Estimates, from a fitted model

For each compound: ML-estimated Debye temperature [K]; ML-estimated H_V [GPa]; ML-estimated Hill shear modulus [GPa]; ML-estimated volume per atom [Å^3]
CeNi₁₀Mo₂ (I4/mmm) is 380 5.5 79 12.6
Sn₁.₄₁Bi₀.₅₉Pd is 193 3.1 27.2 23
AlIr2B2 is 381 12 108 10.9
GeCr₄Te₇ is 209 2.8 23.8 25
CaCu₂P₂ is 357 4.0 49.8 15.9
YbAlP is 315 5.0 46.6 21
HfZrTaN₃ is 505 19 167 11.4
RbYFeSnF₁₀ is 315 2.7 23.4 15.1
Nb₀.₉₁Mo₀.₀₉B₂ is 844 26 220 9.0
Nb₂₀.₄Ru₅.₅₈₆Ir₀.₁₁₄Ge₃.₉ is 408 10 99 16.6
LuRh2Sn is 293 5.1 62 17.2
Bi₅S₄IO₃ is 179 1.3 23.6 23
Sr₂Zn₃N₃ is 410 6.3 59 15.5
NiInSiRh₂ is 320 5.9 71 14.2
LaNbRu is 197 3.7 28.5 21
EuBaSn is 165 1.5 18.0 39